Estimates from a network trained on simulations for materials that may not exist (not simulated directly)

ML-r2SCAN with HSE06 band edges gives NbAu2 on GaSb(001) (remark: this method failed a lab check) an Ec − EF at the interface of 0.41 eV.